Estimates from a network trained on simulations for known or invented materials (not first-principles results):

According to ML-r2SCAN+rVV10, a LiI(111) (Fm-3m)/SrAl4O7(100) (C2/c) junction has a shortest distance across of 1.8 Å.
According to ML-r2SCAN+rVV10, a Co(100) (Fm-3m)/TiP2S6(100) (Fdd2) junction has a shortest distance across of 2.1 Å.
At the ML-r2SCAN+rVV10 level, a Nb2B3(010) (Cmcm)/AgAlSe2(110) (I-42d) junction shows a shortest distance across of 2.5 Å.
At the ML-r2SCAN+rVV10 level, a Pd3Sn(111) (Pm-3m)/CaGeN2(101) (I-42d) junction shows a shortest distance across of 2.1 Å.
At the ML-r2SCAN+rVV10 level, an YNi2(110) (Fd-3m)/CuGaSe2(110) (I-42d) junction shows a shortest distance across of 2.3 Å.
According to ML-r2SCAN+rVV10, I4/mmm Ca2ZnN2(110) on P42/mnm ZnF2(100), fit 2 has a shortest distance across of 2.1 Å.
At the ML-r2SCAN+rVV10 level, C2/c Y2SiO5(10-1) on I4/mmm Gd2BiO2(001) shows a shortest distance across of 2.3 Å.
At the ML-r2SCAN+rVV10 level, an AgScSe2(10-10) (P-3m1)/NaF(100) (Fm-3m) junction shows a shortest distance across of 2.2 Å.
According to ML-r2SCAN+rVV10, an Ir2P(110) (Fm-3m)/Cu2GeSe3(010) (Cc) junction has a shortest distance across of 2.4 Å.
At the ML-r2SCAN+rVV10 level, F-43m InP(110) on R-3m GaGeTe(0001) shows a shortest distance across of 3.5 Å.
According to ML-r2SCAN+rVV10, a SrS(100) (Fm-3m)/CsPbF3(100) (Pm-3m) junction has a shortest distance across of 2.5 Å.
At the ML-r2SCAN+rVV10 level, an AlGaAs2(100) (P-4m2) [zincblende (110)]/AuI(001) (P4_2/ncm) junction shows a shortest distance across of 3.5 Å.
At the ML-r2SCAN+rVV10 level, P6/mmm MgB2(10-10) on Fm-3m MnSe(100) shows a shortest distance across of 2.1 Å.
At the ML-r2SCAN+rVV10 level, a Gd2O3(110) (Ia-3)/Cu3Ge(100) (Pmmn) junction shows a shortest distance across of 1.9 Å.
At the ML-r2SCAN+rVV10 level, Pm-3m SrTiO3(110) on R-3m RbYS2(10-14) shows a shortest distance across of 2.2 Å.
At the ML-r2SCAN+rVV10 level, a SrRuO3(010) (Pnma)/OsP2(101) (Pnnm) junction shows a shortest distance across of 1.7 Å.
At the ML-r2SCAN+rVV10 level, a FeSe2(010) (Pnnm)/FeAl3Si2(001) (Pbcn) junction shows a shortest distance across of 2.3 Å.
At the ML-r2SCAN+rVV10 level, a MgTi2O5(001) (Cmcm)/Ge(111) (Fd-3m) junction shows a shortest distance across of 1.9 Å.
At the ML-r2SCAN+rVV10 level, a BiO2(11-1) (C2/c)/VN(100) (Fm-3m) junction shows a shortest distance across of 1.8 Å.
At the ML-r2SCAN+rVV10 level, a HgI2(001) (P4_2/nmc)/CoSi2(111) (Fm-3m) junction, coincidence cell 2 shows a shortest distance across of 3.1 Å.
At the ML-r2SCAN+rVV10 level, a Sn(101) (I4_1/amd)/SrHfO3(010) (Pnma) junction shows a shortest distance across of 2.2 Å.
At the ML-r2SCAN+rVV10 level, Pnma CaTiO3(010) on Fd-3m C(110), fit 2 shows a shortest distance across of 1.4 Å.
According to ML-r2SCAN+rVV10, an InS(010) (Pnnm)/Zr3GeO8(001) (I-42m) junction has a shortest distance across of 2.2 Å.
At the ML-r2SCAN+rVV10 level, Im-3m K(100) on I-42d CuAlSe2(101) shows a shortest distance across of 3.0 Å.
According to ML-r2SCAN+rVV10, a NiSi2(110) (Fm-3m)/SnTe(110) (Fm-3m) junction has a shortest distance across of 2.6 Å.
According to ML-r2SCAN+rVV10, a CdSe(0001)A (P6_3mc)/Ge2ON2(100) (Cmc2_1) junction has a shortest distance across of 2.2 Å.
At the ML-r2SCAN+rVV10 level, a BPO4(100) (I-4)/Ir(100) (Fm-3m) junction shows a shortest distance across of 2.1 Å.
According to ML-r2SCAN+rVV10, a Zn2SnO4(010) (Imma) [spinel (110)]/InVO4(011) (Cmcm) junction has a shortest distance across of 2.0 Å.
At the ML-r2SCAN+rVV10 level, a RbErO2(0001) (R-3m)/TaAs(101) (I4_1md) junction, coincidence cell 4 shows a shortest distance across of 3.6 Å.
At the ML-r2SCAN+rVV10 level, a LiGa(111) (Fd-3m)/SiO2(10-10) (P3_221) junction shows a shortest distance across of 1.8 Å.
According to ML-r2SCAN+rVV10, Fm-3m NaBr(100) on R-3m KErTe2(10-14) has a shortest distance across of 3.0 Å.
At the ML-r2SCAN+rVV10 level, a ZrNi3(10-10) (P6_3/mmc)/TiAlN2(001) (P4/mmm) [rock salt (100)] junction shows a shortest distance across of 2.0 Å.